Wherever a method is named below, the value is a machine-learned estimate of what it would give, not a calculation or measurement. Some random noise has been added.

Q: What is the surrogate HSE06 pairing energy (isolated neutral defects minus neutral pair, positive if bound) for the Si_O substitutional defect with one La atom in place of a host Sn atom as its nearest neighbour in SnO2? A: about 1.22 eV.
For Ga substituting for Si at the junction of VGe2 (CrSi2 type) and Si(110) (remark: an idealized interface), surrogate r2SCAN gives the segregation energy (negative when the best interface site is more stable than a site inside the semiconductor) as -0.5 eV.
When a vacancy on the Zr sublattice paired with Pt at a site normally held by Si at nearest-neighbour distance in zircon, ZrSiO4 (remark: all defects neutral) is treated with surrogate HSE06, the defect-defect binding energy is 3.0 eV.
This section concerns the Ta/Ge(001) heterointerface hosting a single C interstitial (remark: an idealized interface), whose segregation energy per atom (most stable interface position minus a position inside the semiconductor) in surrogate r2SCAN is -5.6 eV.
Modelling the In_Si substitutional defect at the plane of contact between amorphous In0.8Nb0.2O1.7 and Si(001) (remark: an idealized interface; a learned potential made the glass) with surrogate r2SCAN, one finds that the bulk-to-interface transfer energy (dopant energy at the best interface site minus that in the semiconductor) is -0.5 eV.
Estimated complex binding energy (sum of the two neutral formation energies minus that of the neutral pair) for a complex of a single La atom replacing Hf and the Ti_Hf substitutional defect at nearest-neighbour separation in hafnon, HfSiO4 (surrogate HSE06): 0.94 eV.
The value we adopt for the surrogate r2SCAN interfacial segregation energy of an interstitial Cr atom placed at the PtGe-on-Si(001) interface (remark: an idealized interface) is -1.74 eV.
For reference, the surrogate r2SCAN+rVV10 separation energy per unit area (after relaxation, impurity kept on the side that minimizes the energy) for La(001) on Hf-ended SrHfO3(101) (orthorhombic perovskite structure) with O at a dose of 4.5e14 cm^-2 trapped beneath the film (remark: this method failed a lab check: a work of adhesion's change between two substrates) is 1.9 J/m2.
